Machine-learning estimates for materials that may not exist (not first-principles results).

ML-r2SCAN predicts that a (010) slab of intermetallic Bi2Cu4Al3 in Cmce, #64 has a specific surface energy of 0.31 J m⁻².

ML-HSE06 gives V_Ag in silver zinc aluminum telluride (AgZnAlTe3) in Cm, #8 (remark: further charges may be stable) a (-/0) level relative to the valence band maximum of 0.05 eV.

ML-HSE06 predicts that the (10-10) surface of Mg4InGaO7 in P63/mmc (from the bulk band edges) has an ionization potential (IP) of 6.73 eV.

ML-r2SCAN predicts that technetium(VII) oxide in Cmc21, #36 has a shear modulus μ of 11.4 GPa.

ML-HSE06 + SOC predicts that In0.25Al0.5625Ga0.1875N/Al0.375Ga0.625N on GaN(0001) (remark: this method failed a lab check) has a VBO (In0.25Al0.5625Ga0.1875N − Al0.375Ga0.625N) of 0.17 eV.

ML-r2SCAN gives intermetallic LaGa15Ag3Sn3 in P21/m, #11 an E_f of -0.04 eV/atom.

ML-HSE06 predicts that S on N's site in Mg2NF in I41/amd (remark: further charges may be stable) has a (0/+) level relative to the valence band maximum of 3.61 eV.

ML-r2SCAN gives a (201) slab of Sr3Mg3Al4Cu8Sb4 in C2, #5 a r²SCAN ΔE_ads(H) of -0.56 eV.

ML-HSE06 predicts that calcium cobalt silver oxide (Ca10CoAgO12) in C2/m, #12 has an estimated bandgap of 2.40 eV.

ML-r2SCAN+rVV10 with HSE06 band edges gives Mg_In in barium bismuth indium sulfide (Ba2BiInS5) in Cmc21, #36 (in the growth environment that most promotes this defect) (remark: further charges may be stable) a formation energy with the Fermi level at midgap of -0.06 eV.

ML-r2SCAN and r2SCAN+rVV10 predicts that thallium cerium protactinium sulfide (Tl3Ce3PaS8) in R-3m, #166 has a high-frequency dielectric constant of 6.07.

ML-r2SCAN+rVV10 predicts that Be3Te2Se in Cc, #9 (T/K = 300) has an isotopically pure κ_ph of 52 W m⁻¹ K⁻¹.